Estimated by a model fitted to DFT

At the surrogate HSE06 level, B on Y's site next to interstitial C in bixbyite Y2O3 shows a complex binding energy for total charge 0 of 2.09 eV.